Machine-learning estimates, not calculations

[ML-r²SCAN+rVV10] MoSi2(101)/V2MoO8(010) (remark: this method failed a lab check: work of separation): work of interfacial separation = 2.09 J/m2
[ML-r²SCAN+rVV10] Ta3AlC2(0001)/SbI3(01-12) (remark: this method failed a lab check: work of separation): work of interfacial separation = 2.29 J/m2
[ML-r²SCAN+rVV10] Cu2ZnSiS4(010)/Li2PdO2(001): work of interfacial separation = 0.41 J/m2
[ML-r²SCAN+rVV10] Cu3Au(110)/Nb3Si2(100): work of interfacial separation = 3.64 J/m2
[ML-r²SCAN+rVV10] Fm-3m Al(110) on P-43m Cu3TaTe4(110) (remark: this method failed a lab check: work of separation): work of interfacial separation = 0.75 J/m2
[ML-r²SCAN+rVV10] P42/mnm Ti2N(110) on R-3m Pt2Te3(0001): work of interfacial separation = 2.49 J/m2
[ML-r²SCAN+rVV10] R-3m LiPb(10-11) on R-3c AlF3(01-12) (remark: this method failed a lab check: work of separation): work of interfacial separation = 0.76 J/m2
[ML-r²SCAN+rVV10] Nb3Pt(110)/Cu(110): work of interfacial separation = 4.44 J/m2
[ML-r²SCAN+rVV10] In(101) on TiAl-ended Ti3AlC(111) (antiperovskite structure) (remark: this method has passed no lab check, and failed one on pairs that react): work of separation (WoS) = 2.5 J/m2
[ML-r²SCAN+rVV10] ScTe(10-10)/Bi(0001): work of interfacial separation = 0.32 J/m2
[ML-r²SCAN+rVV10] HfN(100)/TiAl(110): work of interfacial separation = 2.19 J/m2
[ML-r²SCAN+rVV10] Sc2S3(001)/Cu2SiS3(010): work of interfacial separation = 1.24 J/m2
[ML-r²SCAN+rVV10] Cu2CdSiTe4(103)/AlNbO4(001): work of interfacial separation = 0.34 J/m2
[ML-r²SCAN+rVV10] Ru(0001) on RhSi(110) (FeSi structure) (remark: this method has passed no lab check, and failed one on pairs that react): work of separation (WoS) = 4.09 J/m2
[ML-r²SCAN+rVV10] SrSn(001)/V3Si(110): work of interfacial separation = 2.13 J/m2
[ML-r²SCAN+rVV10] Al4C3(0001)/SnO2(101): work of interfacial separation = 1.71 J/m2
[ML-r²SCAN+rVV10] Pm-3m VIr3(110) on P63/mmc GaSe(0001) (remark: this method failed a lab check: work of separation): work of interfacial separation = 1.32 J/m2
[ML-r²SCAN+rVV10] Fm-3m CoSi2(111) on P63/mmc InGaO3(0001) (remark: this method failed a lab check: work of separation): work of interfacial separation = 1.8 J/m2
[ML-r²SCAN+rVV10] Pm-3m NbO(100) on I4/mmm TiH2(112): work of interfacial separation = 3.62 J/m2
[ML-r²SCAN+rVV10] TiAl(101) on Ta2O5(100) (B-type pentoxide structure) (remark: this method failed a lab check: a work of adhesion's change between two substrates): work of separation (WoS) = 1.73 J/m2
[ML-r²SCAN+rVV10] Al(100)/RuSe2(100) (remark: this method failed a lab check: work of separation): work of interfacial separation = 1.47 J/m2
[ML-r²SCAN+rVV10] TaB2(10-12)/YInO3(10-10) (remark: this method failed a lab check: work of separation): work of interfacial separation = 2.58 J/m2
[ML-r²SCAN+rVV10] V2AlC(0001)/LuPO4(110) (remark: this method failed a lab check: work of separation): work of interfacial separation = 1.66 J/m2
[ML-r²SCAN+rVV10] B(10-11)/ZnTiO3(0001): work of interfacial separation = 3.09 J/m2
[ML-r²SCAN+rVV10] LaRu2(100)/LaPt2(100): work of interfacial separation = 3.75 J/m2
[ML-r²SCAN+rVV10] Sc2C(01-11)/ThOS(001) (remark: this method failed a lab check: work of separation): work of interfacial separation = 1.21 J/m2
[ML-r²SCAN+rVV10] PtTe(0001)/Li2ZrF6(10-10) (remark: this method failed a lab check: work of separation): work of interfacial separation = 0.19 J/m2
[ML-r²SCAN+rVV10] Fm-3m ScSb(100) on P-3m1 Ti2O(01-11): work of interfacial separation = 1.88 J/m2
[ML-r²SCAN+rVV10] Au(111)/cubic CuI(111)A (remark: this method failed a lab check: work of separation): work of interfacial separation = 0.86 J/m2
[ML-r²SCAN+rVV10] Hf5Si3(0001)/CdBr2(0001) [4H polytype] (remark: this method failed a lab check: work of separation): work of interfacial separation = 1.18 J/m2
[ML-r²SCAN+rVV10] Pd3B(010)/Co2Si(001): work of interfacial separation = 3.23 J/m2
[ML-r²SCAN+rVV10] P63/mcm Zr5Si3(0001) on F-43m ZnS(111)A (remark: this method failed a lab check: work of separation): work of interfacial separation = 2.18 J/m2